# Properties predicted by machine learning for known or invented materials

Formula & Symmetry & System & Method & Remark & Result \\
\hline
hexagonal ZrCoTeO2 & P-62m & - & ML-PBEsol & - & K0 114 GPa \\
tetragonal YSc2In5N8 & P-4 & - & ML-r²SCAN & - & K0 135 GPa \\
monoclinic BeP2O6 & C2/m & - & ML-r²SCAN+rVV10 & - & electron band mass 0.56 m_e \\
zinc-blende BeTe(100)/hexagonal BN(0001) junction & - & - & ML-r²SCAN+rVV10 & this method failed a lab check & work per unit area to separate the interface into two free surfaces 0.31 J m-2 \\
glassy indium-silicon-antimony (17 at.% In, 28 at.% Si and 55 at.% Sb) & - & - & ML-r²SCAN+rVV10 & a learned potential made the glass & formation energy 0.10 eV atom⁻¹ \\
tetragonal MnAs4O12 & P42/mmc & - & ML-r²SCAN+U & - & electron band mass 3.1 m_e \\
tetragonal BeInCl2 & P-4m2 & - & ML-r²SCAN, from the Fermi surface & - & ⟨ħω_p⟩ 3.90 eV \\
trigonal DyAl2PBr6 & P3 & - & ML-r²SCAN+rVV10 & 4f levels left out & predicted electronic band gap 3.18 eV \\
CdIn2O4 & Fd-3m & interstitial In & ML-DD-RSH-CAM & further charges may be stable & (+/0) thermodynamic transition level above the valence band edge 3.61 eV \\
RuO2 contact to GaN(0001) & - & - & ML-r²SCAN & - & interfacial energy per unit area (γ_int) -1.27 J m-2 \\
Al3Ti on amorphous HfO2 & - & - & ML-r²SCAN & a learned potential made the glass & unrelaxed interfacial separation energy per unit area 2.04 J m-2 \\
tetragonal Rb2HgSiSe4 & I-42m & - & ML-r²SCAN and r²SCAN+rVV10 & - & electronic part of the relative permittivity (εel) 5.05 \\
Li5BrCl4 & I4/m & - & ML-r²SCAN+rVV10 & - & hole effective mass mh* 1.87 m_e \\
Mo & Pm-3n & dilute Sb solute & ML-r²SCAN & - & solution energy referenced to the solute's elemental chemical potential 0.29 eV \\
interface of In0.3125Al0.6875As0.5625Sb0.4375 with In0.125Al0.4375Ga0.4375Sb, (001) orientation, at the in-plane lattice constant of InP & - & - & ML-HSE06 with spin–orbit coupling & this method failed a lab check & band offset CBM(In0.125Al0.4375Ga0.4375Sb) − CBM(In0.3125Al0.6875As0.5625Sb0.4375) -0.04 eV \\
Sr4SnRuO8 & P4/mmm & neutral Ru vacancy, Ru-rich & ML-r²SCAN & - & formation energy 2.49 eV \\
monoclinic Er2H2SeSO10 & P21/c & - & ML-r²SCAN & - & static k value 8.5 \\
glassy Si25La4.3P4O66.6 & - & - & ML-r²SCAN+rVV10 & a learned potential made the glass & Young's modulus 61 GPa \\
CoGeTeO6 & P-1 & - & ML-r²SCAN & without LO-TO splitting & ω_max(Γ) 745 1/cm \\
cubic Ni4CuSi3 (100) & Im-3m & - & ML-BEEF-vdW, on RPBE's structures & - & E_ads(H) from BEEF-vdW -0.24 eV \\
HfSeO4 & P-1 & (010) surface, from the bulk band edges & ML-r²SCAN+rVV10 & - & VBM depth below vacuum 7.08 eV \\
P63/mmc Ti2GaN(0001) on P3221 SiO2(01-11) & - & - & ML-r²SCAN+rVV10 & this method failed a lab check & work per unit area to separate the interface into two free surfaces 2.71 J m-2 \\
Ti4P3 contact to F-terminated diamond(110) & - & - & ML-r²SCAN & - & interfacial energy per unit area (γ_int) -3.53 J m-2 \\
YSi contact to GaAs(110) & - & - & ML-r²SCAN & - & interfacial energy per unit area (γ_int) -0.60 J m-2 \\
rhombohedral Sr3Ta4Ni6Ge7 & R-3m & - & ML-r²SCAN & - & shear modulus μ 57 GPa \\
monoclinic CdAl4As4Te & Cm & - & ML-HSE06 with spin-orbit coupling where it matters, averaged at 300 K, over all directions & - & ⟨mh*⟩ (HSE06) 0.57 m_e \\
glassy Y31.1Si9.8O44.9N14.2 & - & - & ML-HSE06 & a learned potential made the glass & predicted E_gap (incl. tail states) 3.96 eV \\
orthorhombic HfMo2O5 (010) & Cmcm & from the bulk band edges & ML-r²SCAN+U & - & VBM depth below vacuum 5.82 eV \\
Hf(0001)/monolayer HfS2 & - & - & ML-r²SCAN+rVV10 & - & unrelaxed separation energy per unit area 2.71 J m-2 \\
interface of BaSnO3 with KTa0.25Nb0.75O3, (001) orientation, at the in-plane lattice constant of KTa0.25Nb0.75O3 & - & - & an ML model of a dielectric-dependent hybrid with spin–orbit coupling & this method failed a lab check & band offset VBM(BaSnO3) − VBM(KTa0.25Nb0.75O3) -0.47 eV \\
amorphous B66Si17Mo17 oxide & - & - & ML-r²SCAN+rVV10 & a learned potential made the glass & density 2.60 g/cc \\
Pu3Mg3PaSnCl24 & R-3 & (11-20) surface & ML-r²SCAN+rVV10 & - & VBM depth below vacuum 6.50 eV \\